Rough figures, taken from calculations and perturbed at random

* Ge (Fd-3m), +2 state of diffusing Mn interstitials, diamond-cubic, unpaired electrons: 5: approximate r2SCAN hopping barrier for long-range diffusion (in all three dimensions) 0.66 eV